Estimated by a model fitted to DFT

compound  space group  case  theory  result
zirconium silicate  I4_1/amd, tetragonal  pair made of an interstitial Cr atom and Mg on the Zr site (Cr(i)–Mg(Zr))  ML-estimated hybrid DFT (HSE06)  binding energy of the complex (Mg(Zr)′′ + Cr(i)^× -> (Mg(Zr)–Cr(i))′′, isolated defects minus complex) 0.54 eV
zinc blende aluminum arsenide  -  pair made of an Al monovacancy and Nb on the Al site (V(Al)–Nb(Al))  ML-predicted hybrid DFT (HSE06)  binding energy of the complex (Nb(Al)^•• + V(Al)^× -> (Nb(Al)–V(Al))^••, isolated defects minus complex) 0.39 eV
hexagonal lanthanum oxide  -  pair made of C on the La site and C on the La site (C(La)–C(La))  estimated hybrid DFT (HSE06)  binding energy of the complex (C(La)^• + C(La)^•• -> (C(La)–C(La))^•••, isolated defects minus complex) 1.28 eV
hexagonal boron nitride  -  pair made of Y on the B site and Ga on the B site (Y(B)–Ga(B))  estimated hybrid DFT (HSE06)  binding energy of the complex (neutral pair from neutral constituents, isolated defects minus complex) 0.12 eV
germanium-I  -  pair made of an interstitial O atom and substitutional Ga (O(i)–Ga(Ge))  ML-estimated hybrid DFT (HSE06)  binding energy of the complex (Fermi energy at mid-gap, isolated defects minus complex) 0.12 eV
monoclinic HfO2  P21/c  I on O's site next to interstitial Li  ML-estimated hybrid DFT (HSE06)  binding energy of the complex (I(O)^••••••• + Li(i)^• -> (I(O)–Li(i))^••••••••, isolated defects minus complex) -1.04 eV
zinc-blende InP  F-43m  As on In's site next to O on P's site  ML-hybrid DFT (HSE06)  binding energy of the complex (neutral pair from neutral constituents, isolated defects minus complex) 1.18 eV
cubic indium oxide  -  pair made of Fe on the In site and C on the O site (Fe(In)–C(O))  ML-estimated hybrid DFT (HSE06)  binding energy of the complex (C(O)^•••• + Fe(In)′ -> (C(O)–Fe(In))^•••, isolated defects minus complex) 2.53 eV